Estimates for ideal, clean interfaces

crystal; method; interface separation energy [J/m²]
KErS2(0001) [R-3m] grown on Ge(111) [Fd-3m]; ML-predicted r2SCAN+rVV10; 0.38
NdCd(100) [Pm-3m] grown on HoTl(111) [Pm-3m]; ML-predicted r2SCAN+rVV10; 2.14
Pm-3m HoTl(110) on Pnma NiSi(011); ML-predicted r2SCAN+rVV10; 2.77
Pm-3m NbO(100) on Fd-3m LaRh2(100); ML-predicted r2SCAN+rVV10; 3.58